Properties predicted by machine learning for known or invented materials.

Within ML-r2SCAN, Zr3Nb2Ga21Co6Ir6 in R3m, No. 160 is found to have a plasma energy ħω_p of 1.96 eV.

SrPtAsO6 in P312, No. 149 was studied in ML-r2SCAN, where its plasma energy ħω_p equals 0.65 eV.

Ta2Ti2Nb5VMo10 in P-6m2, No. 187 was studied in ML-r2SCAN, where its plasma energy ħω_p equals 5.86 eV.

FePt8Cu2 in C2/m, No. 12 was studied in ML-r2SCAN, where its plasma energy ħω_p equals 3.30 eV.

Rh3Pt4Cu2 in C2/m, No. 12 was studied in ML-r2SCAN, where its plasma energy ħω_p equals 3.92 eV.

Hf3VTc3 in Cmmm was studied in ML-r2SCAN, where its r2SCAN plasma frequency equals 4.26 eV.

Ir4SiN2 in Cmcm, No. 63 was studied in ML-r2SCAN, where its plasma energy ħω_p equals 3.30 eV.

Within ML-r2SCAN, Ti6FeGa2 in C2/m, No. 12 is found to have a plasma energy ħω_p of 2.05 eV.

Within ML-r2SCAN, Y5Ir2Ge in I4/mcm, No. 140 is found to have a plasma energy ħω_p of 2.23 eV.

Zr6BP2 in P-62m, No. 189 was studied in ML-r2SCAN, where its plasma energy ħω_p equals 2.30 eV.

Pr2Cd3Sb4 in P3m1, No. 156 was studied in ML-r2SCAN+rVV10, where its plasma energy ħω_p equals 1.03 eV.

La2ScBa9 in R-3m, No. 166 was studied in ML-r2SCAN, where its plasma energy ħω_p equals 1.32 eV.

V4MnRh5 in P4/mmm, No. 123 was studied in ML-r2SCAN, where its plasma energy ħω_p equals 4.51 eV.

Sc2CdMnC in P4/mmm, No. 123 was studied in ML-r2SCAN, where its plasma energy ħω_p equals 2.83 eV.

SrMg7P4Rh12 in P4132, No. 213 was studied in ML-r2SCAN, where its plasma energy ħω_p equals 2.48 eV.

Within ML-r2SCAN, Ag5Ir4Os2Rh2 in I4/m, No. 87 is found to have a plasma energy ħω_p of 3.75 eV.